| compound | space group | theory | remark | result |
|---|---|---|---|---|
| β-Al1.25In0.25Ga0.5O3/β-Al0.75In0.25GaO3 heterojunction grown on β-Al0.5Ga1.5O3(010) | - | an ML model of a dielectric-dependent hybrid + SOC | this method failed a lab check | conduction band discontinuity ΔEc (positive if higher in β-Al0.75In0.25GaO3) -0.24 eV |
| C7H6BrNO | P212121 | ML-r²SCAN+rVV10 | - | effective mass of a hole (m*h) 6.7 mₑ |